These calculated values have been blurred a little, so none is exact

According to approximate HSE06, niobium incorporated on the hafnium sublattice complexed with nitrogen at an interstitial site in monoclinic hafnia (remark: Nb_Hf–N_i can rearrange into a lower defect; N_i can rearrange into a lower defect) has a binding energy (Nb(Hf)⁺¹ + Nᵢ⁺³ → (Nb(Hf)–Nᵢ)⁺⁴, positive means attraction) of 0.18 eV. At the approximate HSE06 level, interstitial H next to interstitial H in 4H-SiC (P63mc) shows a binding energy (Hᵢ⁻¹ + Hᵢ⁻¹ → (Hᵢ–Hᵢ)⁻², positive means attraction) of -0.53 eV.